Estimates, from a fitted model

compound | ML-estimated coefficient of thermal conductivity [W/m·K]
PS2 4.2
Ga5Nd3Se12 1.1
LaLi3Sb2 2.4
GeBeAs2 37
Zr0.82Y0.18O1.926 [Fm-3m] 2.0
RbAg2I3 [Pnma] 0.16
Hf4Rh5 6.2
AgGa4LaSe8 0.69
Ge2Mn3Te6 1.6
PbS0.59Se0.41 1.3
O10Sb2Sr5 2.3
GdKMo2Se8 1.2
Ba4Nd3O10Y 1.0
Ba2O8P2Zn 1.7
CdNiO2 9
Li8GeS6 3.0
MoNiSn 6.4
BaO7W2 2.0
MgSi0.3Ge0.7N2Yb0.02O0.03 11
Ca4GdLa3O10 1.4
CrNa0.98Cs0.02Se2 2.1
Bi2YbZn2 1.9
RhBr3 2.0
AgGe4Pb6S16Sc 0.54
MnP3 10
BCuSe2 5.7
Ba4O11Sc2Sn2 4.1
Co2Se4Zn 3.1
Ca0.5Ba0.5F2 3.3
CdGa4S7 [Pc] 1.9
Au3Ru3Sb4 [I-43d] 4.2
Al5O12Sm3 8